Learned estimates of DFT results for real and hypothetical materials (not calculations)

Calculations on KBeAs (P6₃/mmc, No. 194) with ML-r2SCAN and r2SCAN+rVV10 yield a high-frequency dielectric constant of 6.4.
Calculations on NdSmGe₅Te₄Se₄ (P1, No. 1) (at 300 K) with ML-r2SCAN+rVV10 yield a κ_lat without phonon-isotope scattering of 1.0 W m-1 K-1.
With ML-r²SCAN, we obtain for dilute-limit Sb incorporation in Cu a solution energy relative to the elemental solute of 0.9 eV.
With ML-r²SCAN, we obtain for La5Pd6Bi11 (Cmmm) a predicted band gap E_g of 0.0 eV.
With ML-r²SCAN, we obtain for a neutral cadmium vacancy in Cd₄MgS₅ (R3m, No. 160) (Cd-rich) a formation energy E_f of 4.2 eV.
With ML-r2SCAN+rVV10, we obtain for non-crystalline Ge₁₃Si₇₀S₁₇ (at.%) (remark: a learned potential made the glass) a material density of 3.2 g/cm^3.
With ML-r²SCAN, we obtain for the (001) face of WNbB₂ (Amm2, No. 38) an E_ad of F using r²SCAN of -1.7 eV.
Calculations on BeGeP₂ (I4̄2d, No. 122) with ML-r²SCAN yield a high-frequency dielectric constant of 10.
Calculations on Ca₂₄TeSe₂S₂₁ (Fm3̄m, No. 225) with ML-r²SCAN yield a high-frequency dielectric constant ε_∞ (r2SCAN) of 4.6.
With ML-r2SCAN+U, we obtain for the (0001) face of NaMnF₃ (R3c, No. 161) a surface formation energy of 0.6 J/m².
Calculations on FeO₃ (I4/mmm, No. 139) with ML-GGA-PBEsol yield a room-temperature resistivity of 59 uOhm cm.
With ML-r²SCAN, we obtain for TlSmN₂S₆ (P2₁, No. 4) an effective mass of electrons of 2.0 mₑ.
Calculations on NbPd₃(112) on a ZnO(0001)A substrate with ML-r2SCAN+rVV10 (remark: this method failed a lab check) yield an interface separation energy of 2.8 J/m².
With ML-r2SCAN+rVV10, we obtain for the (103) face of ThWGe₂ (Pnma, No. 62) a surface formation energy of 1.5 J/m².
With ML-r2SCAN+rVV10, we obtain for the (111) face of PdPt₂ (Cmcm, No. 63) an electron work function of 5.4 eV.
Calculations on the (100) face of Sc₂ZrAu (Fm3̄m, No. 225) with ML-r²SCAN yield an electron work function of 3.3 eV.